Output of a DFT surrogate:

ML-r2SCAN run on CrPtPd2 (Fm-3m) finished: estimated band gap Eg = 0.00 eV
ML-r2SCAN run on TbIrSn2 (Immm), (001) surface finished: electron work function = 2.97 eV
ML-r2SCAN run on Ca3ZnO6 (R-3) (remark: without LO-TO splitting) finished: highest Γ-point phonon frequency = 775 1/cm
ML-r²SCAN+rVV10 run on CuGeIrS4 (Imma), (012) facet finished: E_vac − E_VBM = 5.32 eV